Approximate values from a learned model for real and hypothetical materials (not simulated directly).

[ML-r2SCAN] CaRh2Sn2 in P21/m: formation enthalpy = -0.64 eV atom⁻¹
[ML-HSE06] CaBaTe2 in #122, point defect Y_Ca (remark: further charges may be stable): (1+/0) level relative to the valence band maximum = 2.56 eV